README: all listed values are machine-learned estimates of what the stated method would give and should not be cited as calculations or measurements. Some random noise has been added.

For reference, the estimated r²SCAN relaxed work of adhesion for the NiAl(110)/anti-rutile-type Ti$_2$N(110) stack with aluminum impurities at 4.8e14 cm⁻² between the layers (remark: not checked against measurements) is 2.45 J m⁻².
Turning to the interface between Ag(001) and cubic perovskite-type SrMoO$_3$(110) containing fluorine impurities at 1.1e15 cm⁻² (remark: this method has passed no lab check, and failed one on pairs that react), the estimated r2SCAN+rVV10 relaxed adhesion energy (work per area to split the interface, minimized over which surface keeps the impurity) amounts to 1.20 J m⁻².
Within the estimated HSE06 approximation, the Eb for neutral pair from neutral constituents (energy released on pairing) for a vacancy of B next to Zn on B's site in BN (F-43m) takes the value 1.6 eV.
The binding energy of the complex (> 0 is attractive) for neutral defects for the Mo-P pair (MoGe–PGe) in germanium (Ge), according to estimated HSE06, is 1.8 eV.
System: one aluminum atom in an interstitial position where Mo meets Ge(111) (remark: an idealized interface); functional: estimated r²SCAN; bulk-to-interface transfer energy (dopant energy at the best interface site minus that in the semiconductor): -3.48 eV.
[estimated HSE06] The pair dissociation energy (energy needed to split the neutral pair into isolated neutral defects) for an extra platinum atom on the monolayer and boron at a site normally held by Mo on neighbouring sites in 1L MoSe$_2$ is about 4.44 eV.
Estimated r²SCAN | a substitutional tellurium atom sitting between the TaMoN (relaxed from COD 1525430) film and the Si(001) surface (remark: an idealized interface) | segregation energy (final minus initial energy as the dopant leaves the semiconductor interior for the best interface site) | about -2.2 eV
The short answer is that the estimated HSE06 pair binding energy (neutral pair from neutral constituents, energy released on pairing) for a defect pair of Fe at an interstitial site and Mn at an interstitial site (Fe_i–Mn_i) in zinc-blende Si0.5Ge0.5 (an ordered alloy) is about 1.4 eV.
If you need the dopant segregation energy (best interface site relative to the semiconductor interior, negative if the interface is preferred) for a single aluminum interstitial placed at the amorphous Ga$_{0.7}$La$_{0.3}$O$_{1.5}$-on-Si(001) interface (remark: an idealized interface; a learned potential made the glass), estimated r²SCAN gives -3.27 eV.
